The numbers that follow are not calculations or measurements: all are machine-learned estimates of what the specified method would give. Some random noise has been added.

System: an Au interstitial defect adjacent to substitutional S on the O site (Au_{i}–S_{O}) in wurtzite beryllium monoxide; functional: surrogate HSE06; binding energy of the complex (neutral defects, energy released on pairing): -1.0 eV.
With the surrogate r2SCAN+rVV10 functional, the work of separation (relaxed separated slabs minus the joined interface, per unit area, with the impurity on its preferred side) for CuPd(110) deposited over 1.0e15 H atoms per square centimetre on β-YF3-structured YF$_{3}$(001) (remark: this method failed a lab check: a work of adhesion's change between two substrates) works out to 0.52 J/m².
For an added Ti atom on top of the layer and C occupying one W site side by side in 1L-WS$_{2}$, the pair dissociation energy (energy needed to split the neutral pair into isolated neutral defects) at the surrogate HSE06 level of theory is 5.64 eV.
The relaxed separation energy per unit area obtained with surrogate r2SCAN+rVV10 for the Al(001)/ζ-Fe2N-structured Mo$_{2}$C(110) junction incorporating an amount of Si equivalent to 0.19 ML (remark: this method has passed no lab check, and failed one on pairs that react) is about 3.1 J/m².
With exchange and correlation described by surrogate r2SCAN+rVV10, the relaxed adhesion energy (work per area to split the interface, minimized over which surface keeps the impurity) for the interface between Ag(111) and Ta-terminated aluminium diboride-structured TaB$_{2}$(0001) containing 10.4 atoms/nm² of F (remark: this method has passed no lab check, and failed one on pairs that react) is about 0.89 J/m².
Question: For the (Zr_Ge + Cd_Ge) complex in Ge, what is the binding energy (positive if they attract) (between neutral defects) in surrogate HSE06? Answer: 0.8 eV.
Note that the surrogate r²SCAN film-substrate work of separation (including relaxation, with the impurity remaining on the surface where it is more stable) for Ta(110) on Sr-terminated orthorhombic perovskite-structured SrHfO$_{3}$(101) with 7.5e14 Zr atoms per square centimetre trapped beneath the film (remark: not checked against measurements) is 1.47 J/m².
In this work, the trap binding energy (last interstitial only, all species neutral, positive if trapped) for the defect in diamond cubic silicon (Fd-3m, no. 227) made by adding interstitial Co to the Ga4V complex at the surrogate HSE06 level is 1.7 eV.
Property: total binding energy; system: a monovacancy with three S and one Sn substituted in its first shell in diamond-cubic Ge (remark: all defects neutral); surrogate HSE06 value: 6.70 eV.
The complex binding energy (energy released on pairing) for neutral defects for Zr on Hf's site next to interstitial Ag in monoclinic HfO2 (P21/c), according to surrogate HSE06, is 1.1 eV.
Entry for a single Zn interstitial in the interfacial region of TiCu$_{2}$Al/Si(110) (remark: an idealized interface): surrogate r²SCAN segregation energy = -2.2 eV.
Checked the surrogate r2SCAN+rVV10 relaxed separation energy per unit area for a layer of Pd(001) on a substrate of orthorhombic perovskite-structured NaTaO$_{3}$(120) with B at 13.7 atoms per nm² sandwiched between them (remark: this method failed a lab check: a work of adhesion's change between two substrates) and got 1.1 J/m².
As for CuGa$_{2}$ on Si(111) with the Sb-on-Si substitution at the interface (remark: an idealized interface), the solute segregation energy (energy with the dopant at its preferred interface site less that with it in the semiconductor) with surrogate r²SCAN comes out at -1.6 eV.
In this work, the best-site segregation energy (interface minus semiconductor interior) for substitutional Se at the boundary between Si(110) and a film of NiP (remark: an idealized interface) at the surrogate r²SCAN level is -2.12 eV.
The surrogate HSE06 total cluster binding energy for a monovacancy with one Zn and two Mg substituted in its first shell in diamond cubic Si (Fd-3m) (remark: all defects neutral) is 5.4 eV.
Applied to the $\mathrm{Fe_{i}}$–$\mathrm{Mo_{Si}}$ center in diamond cubic silicon (Fd-3m, no. 227), surrogate HSE06 gives the E$_{b}$ (neutral defects, > 0 is attractive) as 2.1 eV.
